Neither calculated nor measured, every value below is a machine-learned model's estimate of what the named method would find. Some random noise has been added.

With exchange and correlation described by ML-HSE06, the binding energy (cost of moving the two defects far apart, all species neutral) for Ru on the Al sublattice next to the Ru_i defect in Al2O3 (C2/m) is about 2.0 eV.
With ML-HSE06, the pair binding energy (energy of the isolated neutral defects minus that of the neutral pair) for the nearest-neighbour pair of the Sb-on-O substitution and one W atom in an interstitial position in BeO is 5.50 eV.
Modelling the N interstitial next to substitutional Ag on the Hf site in hafnon, HfSiO4 with ML-HSE06, one finds that the neutral complex binding energy is 2.8 eV.
As for the first-neighbour pair formed by substitutional Br and the Cl-on-C substitution in C (remark: all defects neutral), the binding energy with ML-HSE06 comes out at 2.6 eV.
If you need the neutral-pair binding energy (positive when the pair is more stable than its separate neutral parts) for a single Co atom replacing Sc directly beside an extra Nb atom between lattice sites in bixbyite Sc2O3, ML-HSE06 gives 4.1 eV.
When a complex of one C atom in an interstitial position and a single La atom replacing Al at nearest-neighbour separation in α-Al2O3 is treated with ML-HSE06, the defect-pair binding energy (all species neutral, positive for attraction) is about 0.5 eV.
Q: What is the ML-HSE06 neutral-pair binding energy (positive when the pair is more stable than its separate neutral parts) for Sr on the W sublattice in the first coordination shell of one Al atom in an interstitial position in bulk 2H-WSe2? A: 2.11 eV.
Note that the ML-HSE06 neutral-state binding energy for an extra Ru atom on the monolayer in the first coordination shell of Sr on the Te sublattice in monolayer MoTe2 is 1.40 eV.
Applied to the first-neighbour pair formed by Si substituting for S and one Ni atom in place of a host Mo atom in monolayer MoS2 (remark: all defects neutral), ML-HSE06 gives the defect-pair binding energy as 1.52 eV.
ML-HSE06 puts the pair binding energy (energy of the isolated neutral defects minus that of the neutral pair) for the Ta interstitial and an extra H atom between lattice sites in adjacent positions in the zinc-blende ZnS lattice at about 2.8 eV.
Turning to a complex of Se substituting for O and Ni at a site normally held by Al at nearest-neighbour separation in rhombohedral LaAlO3, the ML-HSE06 neutral binding energy (referenced to the two isolated neutral defects, positive if pairing is favoured) amounts to 1.5 eV.
The table lists the ML-HSE06 defect-defect binding energy for ZnTe with Si occupying one Te site sitting right next to the Al_i defect (remark: all defects neutral) as 3.11 eV.
